Estimates, from a fitted model

compound | ML-estimated highest phonon frequency [cm⁻¹]
LiCSbO 1615
MnN1.6P0.4O6 1618
LuH1.96N0.012Rb0.008 1242
GeV2.4Fe1.6S8 439
Li2Se2O3 751
Si0.92N0.08 678
Cl4O2F6 (P21/c, no. 14) 957
TiFeBi0.96Nd0.04PbO6 705
Sm2Mn3Ni6O15 695
EuAgSe2O8 (P21/c, no. 14) 899
LiCl0.4F0.6 331
Zr5Sn3Pt 246
CsAlCdTe3 315
KTi2O4 749
MnH4PON 2757
ScCeP (I4/mmm, no. 139) 290
Zn2YSbO6 724
ZnCoAlO4 715
YTb3(BSe3)4 716
Ho4Zr3Pt 181
SnSiS 406
LiCuSbS4 424
FeTb2S4 365
Cs4NF 350